ML-r2SCAN meta-GGA predicts that CaYB12 (P4/mmm) has an optical reflectivity R at 550 nm of 21 %.
ML-r2SCAN meta-GGA predicts that orthorhombic Y-Pd-Rh compound YPdRh₄ (Fmm2, no. 42) has an optical reflectivity R at 550 nm of 66 %.
ML-r2SCAN+rVV10 gives orthorhombic Nb₂FeTeS₄ (Cmcm, no. 63) an optical reflectivity R at 550 nm of 38 %.
ML-r2SCAN meta-GGA gives orthorhombic Mn-Co compound Mn₂Co (Cmcm, no. 63) an optical reflectivity R at 550 nm of 55 %.
ML-r2SCAN meta-GGA gives orthorhombic K-Au-In compound K₂Au₄In₃ (Cmce, no. 64) an optical reflectivity R at 550 nm of 66 %.
ML-r2SCAN meta-GGA gives orthorhombic Sr₃Au₄P₄ (strontium gold phosphide) (Immm, no. 71) an optical reflectivity R at 550 nm of 40 %.
ML-r2SCAN meta-GGA predicts that orthorhombic Cr-Ni-Pd compound Cr₂NiPd₆ (Fmmm, no. 69) has an optical reflectivity R at 550 nm of 63 %.
ML-r2SCAN meta-GGA predicts that monoclinic Sr-Cu-Rh compound Sr₂Cu₂Rh (C2/m, no. 12) has an optical reflectivity R at 550 nm of 50 %.
ML-r2SCAN meta-GGA predicts that monoclinic Hf-V-Zn-Ni compound Hf₄VZn₃Ni₅ (C2/m, no. 12) has an optical reflectivity R at 550 nm of 55 %.
ML-r2SCAN meta-GGA predicts that triclinic La₂Fe₂GaGe₃ (lanthanum iron gallium germanide) (P1, no. 1) has an optical reflectivity R at 550 nm of 48 %.
ML-r2SCAN meta-GGA predicts that rhombohedral Zr-Rh-Zn compound Zr₂RhZn₃ (R3̄m, no. 166) has an optical reflectivity R at 550 nm of 55 %.
ML-r2SCAN meta-GGA predicts that trigonal Sc-Rh-Cu compound Sc₄Rh₃Cu (P3̄1m, no. 162) has an optical reflectivity R at 550 nm of 43 %.
ML-r2SCAN meta-GGA predicts that hexagonal GeCoCa (P6̄m2, no. 187) has an optical reflectivity R at 550 nm of 50 %.
ML-r2SCAN meta-GGA predicts that tetragonal Nb-Zn-Sn compound Nb₁₄ZnSn (P4/mmm, no. 123) has an optical reflectivity R at 550 nm of 60 %.
ML-r2SCAN meta-GGA gives LaPdCuAu (R3m) an optical reflectivity R at 550 nm of 49 %.
ML-r2SCAN meta-GGA predicts that MgSc2Ti3Mn3Ga5 (F222) has an optical reflectivity R at 550 nm of 51 %.
ML-r2SCAN meta-GGA gives monoclinic Mg-Cu-Ag-Sn compound MgCuAgSn (C2/c, no. 15) an optical reflectivity R at 550 nm of 68 %.
ML-r2SCAN meta-GGA predicts that hexagonal In-Pd-Mg compound In₃Pd₂Mg₃ (P6̄2m, no. 189) has an optical reflectivity R at 550 nm of 75 %.
ML-r2SCAN meta-GGA predicts that Ba6Zn6In12Ge (P-3m1) has an optical reflectivity R at 550 nm of 60 %.
ML-r2SCAN meta-GGA predicts that tetragonal Mg-In-Sn compound Mg₄In₄Sn (I4/mmm, no. 139) has an optical reflectivity R at 550 nm of 86 %.
ML-r2SCAN meta-GGA gives tetragonal EuMoIr₄Si₂ (europium molybdenum iridium silicide) (P4/mmm, no. 123) an optical reflectivity R at 550 nm of 51 %.
ML-r2SCAN meta-GGA gives tetragonal NbSi (niobium silicide) (P4/nmm, no. 129) an optical reflectivity R at 550 nm of 52 %.
ML-r2SCAN meta-GGA gives tetragonal Ca₁₉Al₁₂Zn₈Ga₈Au₆ (P4/mbm, no. 127) an optical reflectivity R at 550 nm of 60 %.
ML-r2SCAN meta-GGA gives orthorhombic La₃AlC₄ (lanthanum aluminum carbide) (Immm, no. 71) an optical reflectivity R at 550 nm of 42 %.